amorphous Zr55V45 oxide was studied in ML-r²SCAN+rVV10 (remark: a learned potential made the glass), where its Young's modulus equals 104 GPa.